Estimated by a model fitted to DFT

Pbam Pb3O4(110) on F-43m InP(110); surrogate r2SCAN+rVV10; ideal work of separation: 0.57 J/m2
Ir$_3$Si (110) covered by Th (111); surrogate r2SCAN+rVV10; ideal work of separation: 5.24 J/m2
Fd-3m Mg2GeO4(110) on Pnma CaZrO3(001); surrogate r2SCAN+rVV10; ideal work of separation: 2.87 J/m2
Ni$_3$Ge (110) covered by NbGe$_2$ (10$\bar{1}$0); surrogate r2SCAN+rVV10; ideal work of separation: 4.36 J/m2
Ti$_2$N (111) covered by PtGe$_2$ (010); surrogate r2SCAN+rVV10; ideal work of separation: 3.32 J/m2
Ta$_2$O$_5$ (110) covered by MoGe$_2$ (101); surrogate r2SCAN+rVV10 (remark: this method failed a lab check: work of separation); ideal work of separation: 1.44 J/m2
YSi (111) covered by LaSb (100); surrogate r2SCAN+rVV10; ideal work of separation: 1.33 J/m2
OsP$_2$ (010) covered by Fe$_3$C (010); surrogate r2SCAN+rVV10 (remark: this method failed a lab check: work of separation); ideal work of separation: 3.83 J/m2
Ni$_3$S$_2$ (10$\bar{1}$1) covered by Y$_2$BiO$_2$ (001); surrogate r2SCAN+rVV10; ideal work of separation: 2.46 J/m2
Y$_2$C (0001) covered by Ir$_3$Si$_4$ (100); surrogate r2SCAN+rVV10; ideal work of separation: 3.12 J/m2
Zr$_3$Al$_3$C$_5$ (0001) covered by MgAg (111); surrogate r2SCAN+rVV10; ideal work of separation: 2 J/m2
Pm-3m TbZn(111) on P42/mnm CoGa3(111); surrogate r2SCAN+rVV10; ideal work of separation: 2.87 J/m2
Pm-3m ErMg(110) on Fd-3m La2Hf2O7(110); surrogate r2SCAN+rVV10 (remark: this method failed a lab check: work of separation); ideal work of separation: 1.25 J/m2
IrP$_3$ (100) covered by SrZnF$_4$ (001); surrogate r2SCAN+rVV10; ideal work of separation: 0.48 J/m2
I4/mmm TiGa3(112) on R-3c IrF3(10-14); surrogate r2SCAN+rVV10 (remark: this method failed a lab check: work of separation); ideal work of separation: 3.08 J/m2
Os (0001) on a NiSi (011) substrate; surrogate r2SCAN+rVV10 (remark: this method has passed no lab check, and failed one on pairs that react); ideal work of separation: 4.29 J/m2